All values below are estimates from a machine-learned model of what the named method would give, not calculations or measurements. Some random noise has been added.

We consider the (Cl_i + Sb_P) complex in 3C-gallium phosphide, for which the ML-HSE06 binding energy (positive if they attract) (between neutral defects) is 0.3 eV.
The predicted work of adhesion (energy per area to part the interface into relaxed surfaces, leaving the impurity where the energy is lower) for the Sr(111)-on-N-ended Ta2N(-12-11) interface carrying carbon impurities at 1.4e15 cm⁻² (remark: this method has passed no lab check, and failed one on pairs that react), using ML-r2SCAN+rVV10, is about 1.9 J m-2.
The predicted binding energy of the complex (neutral defects, positive = bound) for interstitial N next to interstitial N in α-Al2O3 (R-3c), using ML-HSE06, is 3.88 eV.
When a single gold interstitial at the interface that Si(001) forms with Rh (remark: an idealized interface) is treated with ML-r²SCAN, the best-site segregation energy (interface minus semiconductor interior) is -2.44 eV.
Going by ML-r²SCAN, the work of separation for a layer of Ba(110) on a substrate of N-ended Ti3AlN(001) with 10.4 atoms of sulfur per square nanometre sandwiched between them (remark: not checked against measurements) should be 1.5 J m-2.
Density functional theory with ML-HSE06 puts the E_b (energy released on pairing) for neutral defects for Al on Ge's site next to In on Ge's site in diamond-cubic Ge (Fd-3m) at -0.19 eV.
Modelling a film of Ru(0001) on baddeleyite-structured HfO2(001) with 5.1e14 nitrogen atoms per square centimetre at the interface (remark: not checked against measurements) with ML-r²SCAN, one finds that the work of adhesion (energy per area to part the interface into relaxed surfaces, leaving the impurity where the energy is lower) is 1.0 J m-2.
If you need the segregation energy (minimum dopant energy over interface sites minus its energy within the semiconductor) for interstitial platinum at the interface of Si(001) with an overlayer of ZrOs (remark: an idealized interface), ML-r²SCAN gives about -3.2 eV.
The ML-r²SCAN number for the best-site segregation energy (interface minus semiconductor interior) of one manganese atom in an interstitial position at the plane of contact between Mo3Ga and Si(001) (remark: an idealized interface) is -2.6 eV.
The ML-r²SCAN result for the segregation energy (minimum dopant energy over interface sites minus its energy within the semiconductor) of the manganese interstitial at an interface site in the Sr (fcc)/Si(110) stack (remark: an idealized interface) is about -2.0 eV.
For reference, the ML-r²SCAN solute segregation energy (energy with the dopant at its preferred interface site less that with it in the semiconductor) for an extra carbon atom between lattice sites at the interface that Si(111) forms with Rh2Sn (remark: an idealized interface) is -1.9 eV.
The binding energy of the complex for neutral defects (> 0 is attractive) obtained with ML-HSE06 for the F$_{O}$–H$_{O}$ pair in corundum (aluminum oxide) is 3.0 eV.
Density functional theory with ML-r²SCAN puts the segregation energy for a substitutional antimony atom at the junction of NiGe and SiGe(001) (remark: an idealized interface) at -0.95 eV.
For TiSi(110) covered first with manganese at an areal density of 6.1 nm^-2 and then with Zr(0001) (remark: this method has passed no lab check, and failed one on pairs that react), ML-r2SCAN+rVV10 gives the relaxed work of separation (cost per unit area of detaching the film, with the impurity on the more favourable face) as 3.6 J m-2.
With ML-HSE06, the association energy (energy cost of separating the pair) for neutral pair from neutral constituents for the Auᵢ–Va_N center in wurtzite GaN is 5.9 eV.
